Task: estimate the ML-HSE06 + SOC result for an In0.5Al0.1875Ga0.3125As/Al0.5In0.5As heterostructure, coherently strained to (110)-oriented GaP (remark: this method failed a lab check).
Answer: hole barrier from the first layer into the second 0.18 eV

Task: estimate the ML-r²SCAN+rVV10 with HSE06 band edges result for the tetragonal Ca4Bi2O(001)/cubic CaO(100) heterointerface, lattice match 2.
Answer: valence offset (film less substrate) 3.26 eV

Q: What does ML-r²SCAN+rVV10 give for Cs3S2TaTe2 (Pnma)?
A: The energy of formation is -1.29 eV per atom.

Task: estimate the ML-r2SCAN result for crystalline TaTiC2/amorphous ZrO2, with 4.5 interfacial O atoms per nm² (remark: a learned potential made the glass; this method failed a lab check).
Answer: effective work function 3.62 eV